bcc Ta, dilute Sr dopant | ML-r²SCAN | enthalpy of solution from the pure element: 4.22 eV
Li [#166], dilute Cu dopant | ML-r2SCAN+rVV10 | enthalpy of solution from the pure element: 0.24 eV